Crystal & Space group & Case & Functional & Defect formation enthalpy ΔH_f [eV] \\
\hline
WSeS (tungsten sulfoselenide) & Pnnm & V_W⁰ center, W-rich chemical potentials & ML-r2SCAN+rVV10 & 6.0 \\
PbNd3Sn3TaO14 & P3121 & V_Pb⁰ center, Pb-rich chemical potentials & ML-r2SCAN & 5.1 \\